Estimated by a model fitted to DFT

ML-predicted r2SCAN+rVV10 gives Fm-3m TiN(100) on I4/mcm Mo2B(211) a work of separation (WoS) of 2.46 J m-2.
ML-predicted r2SCAN+rVV10 predicts that Nb₃Si₂(110) [P4/mbm]/Pd₂Si(10-10) [P-62m] has a work of separation (WoS) of 3.98 J m-2.